{"formula": "sodium manganese indium sulfide Na3MnIn3S8", "sg": "R-3m, no. 166", "xc": "ML-r2SCAN meta-GGA", "electron effective mass in the ab plane [m₀]": 0.95}
{"formula": "NbAl2VGe2O12", "sg": "P4bm, no. 100", "xc": "ML-r²SCAN+U", "electron effective mass in the ab plane [m₀]": 2.62}
{"formula": "CsBiU2O8", "sg": "P-3", "xc": "ML-r2SCAN meta-GGA", "electron effective mass in the ab plane [m₀]": 10.7}
{"formula": "vanadium titanium chloride V3TiCl7", "sg": "P-3m1, no. 164", "xc": "ML-r²SCAN+rVV10", "electron effective mass in the ab plane [m₀]": 6.1}
{"formula": "SbMoHfO6", "sg": "P4_2nm, no. 102", "xc": "ML-r²SCAN+U", "electron effective mass in the ab plane [m₀]": 0.83}
{"formula": "yttrium lithium telluride YLiTe2", "sg": "P-42_1m, no. 113", "xc": "ML-r²SCAN+rVV10", "electron effective mass in the ab plane [m₀]": 0.51}
{"formula": "yttrium copper hydride YCuH4", "sg": "P4/nbm, no. 125", "xc": "ML-r2SCAN meta-GGA", "electron effective mass in the ab plane [m₀]": 0.51}
{"formula": "GeSi2N4", "sg": "P31m, no. 157", "xc": "ML-r2SCAN meta-GGA", "electron effective mass in the ab plane [m₀]": 0.40}
{"formula": "Fr3W2NCl10", "sg": "I4/mmm", "xc": "ML-r²SCAN+U+rVV10", "electron effective mass in the ab plane [m₀]": 3.4}
{"formula": "Cs3Li2GaMo4O16", "sg": "I-42d, no. 122", "xc": "ML-r2SCAN meta-GGA", "electron effective mass in the ab plane [m₀]": 5.7}
{"formula": "Ba4YKW2O12", "sg": "P4/mmm, no. 123", "xc": "ML-r2SCAN meta-GGA", "electron effective mass in the ab plane [m₀]": 0.60}
{"formula": "francium lithium aluminum fluoride Fr2LiAlF6", "sg": "P-3m1, no. 164", "xc": "ML-r2SCAN meta-GGA", "electron effective mass in the ab plane [m₀]": 0.44}
{"formula": "cesium strontium bismuth arsenide Cs2Sr2BiAs", "sg": "P4mm, no. 99", "xc": "ML-r²SCAN+rVV10", "electron effective mass in the ab plane [m₀]": 0.213}
{"formula": "Ta3GaP6O24", "sg": "R3, no. 146", "xc": "ML-r2SCAN meta-GGA", "electron effective mass in the ab plane [m₀]": 7.2}
{"formula": "GeSe (germanium selenide)", "sg": "R3m, no. 160", "xc": "ML-r²SCAN+rVV10", "electron effective mass in the ab plane [m₀]": 0.216}
{"formula": "Li2InSnF8", "sg": "P42/mnm", "xc": "ML-r2SCAN meta-GGA", "electron effective mass in the ab plane [m₀]": 1.75}
{"formula": "Sn3GeBr8", "sg": "R-3m, no. 166", "xc": "ML-r²SCAN+rVV10", "electron effective mass in the ab plane [m₀]": 0.30}
{"formula": "silver manganese fluoride Ag2MnF6", "sg": "P6_3mc, no. 186", "xc": "ML-r²SCAN+U", "electron effective mass in the ab plane [m₀]": 3.3}
{"formula": "Cs2Ge2BiAs", "sg": "P4mm, no. 99", "xc": "ML-r²SCAN+rVV10", "electron effective mass in the ab plane [m₀]": 0.38}
{"formula": "zinc titanium oxide Zn2Ti3O8", "sg": "P31c, no. 159", "xc": "ML-r2SCAN meta-GGA", "electron effective mass in the ab plane [m₀]": 1.73}
{"formula": "radium zirconium tin oxide Ra3ZrSn2O9", "sg": "P-3m1, no. 164", "xc": "ML-r2SCAN meta-GGA", "electron effective mass in the ab plane [m₀]": 0.30}
{"formula": "praseodymium zinc titanium oxide Pr2ZnTiO6", "sg": "I4mm, no. 107", "xc": "ML-r2SCAN meta-GGA", "electron effective mass in the ab plane [m₀]": 1.35}
{"formula": "AlTiPO6", "sg": "P4mm", "xc": "ML-r2SCAN meta-GGA", "electron effective mass in the ab plane [m₀]": 1.70}
{"formula": "Sn5Ge5Te2O8", "sg": "I4, no. 79", "xc": "ML-r²SCAN+rVV10", "electron effective mass in the ab plane [m₀]": 0.60}
{"formula": "SrLa2CoS5", "sg": "I4/mcm", "xc": "ML-r2SCAN meta-GGA", "electron effective mass in the ab plane [m₀]": 1.98}
{"formula": "CaRh2O(BO3)2", "sg": "R32, no. 155", "xc": "ML-r2SCAN meta-GGA", "electron effective mass in the ab plane [m₀]": 2.62}
{"formula": "Cs3K2NdTe18Br14", "sg": "P-6m2", "xc": "ML-r²SCAN+rVV10", "electron effective mass in the ab plane [m₀]": 0.86}
{"formula": "sodium tungsten oxide Na6WO6", "sg": "R-3, no. 148", "xc": "ML-r2SCAN meta-GGA", "electron effective mass in the ab plane [m₀]": 1.46}
{"formula": "CaYPuO6", "sg": "P-31c", "xc": "ML-r2SCAN meta-GGA", "electron effective mass in the ab plane [m₀]": 16.4}
{"formula": "silver indium chloride AgInCl4", "sg": "I-4, no. 82", "xc": "ML-r²SCAN+rVV10", "electron effective mass in the ab plane [m₀]": 0.52}
{"formula": "Sc2Zn2Cu9Sn3O10", "sg": "P4_12_12, no. 92", "xc": "ML-r2SCAN meta-GGA", "electron effective mass in the ab plane [m₀]": 1.51}
{"formula": "GdGeVO6", "sg": "R3, no. 146", "xc": "ML-r²SCAN+U", "electron effective mass in the ab plane [m₀]": 2.15}